Machine-learning estimates, not calculations

At the ML-estimated r2SCAN+rVV10 level, Cu(111) in contact with WB(112) (remark: this method has passed no lab check, and failed one on pairs that react) shows a work of separation of 3.39 J/m².

At the ML-estimated r2SCAN+rVV10 level, Pnma Ru2Si(010) on Ama2 Sr2GeSe4(010) (remark: this method failed a lab check: work of separation) shows a work of separation of 1.3 J/m².

According to ML-estimated r2SCAN+rVV10, an InP(110) [F-43m]/NaInSe2(11-20) [R-3m] stack has a work of separation of 0.95 J/m².

According to ML-estimated r2SCAN+rVV10, a Na(111) [Im-3m]/Sr2Nb5O9(001) [P4/mmm] stack has a work of separation of 1.23 J/m².

According to ML-estimated r2SCAN+rVV10, a TbTe(100) [Fm-3m]/BAsO4(100) [I-4] stack (remark: this method failed a lab check: work of separation) has a work of separation of 1.43 J/m².

At the ML-estimated r2SCAN+rVV10 level, a MoN(10-10) [P63mc]/AgIn5Se8(001) [P-42m] stack (remark: this method failed a lab check: work of separation) shows a work of separation of 0.79 J/m².

At the ML-estimated r2SCAN+rVV10 level, a CrB(111) [Cmcm]/BaNb4O6(100) [P4/mmm] stack shows a work of separation of 3.45 J/m².

At the ML-estimated r2SCAN+rVV10 level, a Na(100) [Im-3m]/ZnRh2O4(100) [Fd-3m] stack (remark: this method failed a lab check: work of separation) shows a work of separation of 2.82 J/m².